ML estimates for materials that may not exist:

## AgInO(AsO₄) [P2₁2₁2₁, no. 19]
ML-r2SCAN results
remark: without LO-TO splitting
highest optical phonon frequency at Γ: 862 1/cm